# Estimates from a network trained on simulations for known or invented materials (not calculations)

ML-r²SCAN gives BaLaAu2Ge2 (space group Pnnm) a modulus of rigidity of 31.1 GPa.